Estimated by a model fitted to DFT

compound & system & functional & migration barrier [eV] \\
\hline
rutile germanium(IV) oxide & In diffusing interstitially, +3 charge state & ML-r2SCAN & 0.59 \\
orthorhombic disilicon dinitride oxide & B diffusing interstitially, neutral & surrogate r2SCAN & 0.97 \\